Surrogate-model predictions

## rutile SnO2, interstitial Nb atoms with charge +2
ML-estimated HSE06 results
long-range migration barrier: 1.61 eV

## Si2N2O, interstitial C in charge state 0, orthorhombic
estimated HSE06 results
migration barrier: 2.11 eV

## NiSi2, vacancy-assisted Se on Si sites (with V_Si), fluorite-type
ML-estimated r2SCAN results
hopping barrier for long-range diffusion: 1.64 eV

## SiC (P63mc), W(i) with charge +2, 4H
ML-predicted r2SCAN results
migration enthalpy: 2.7 eV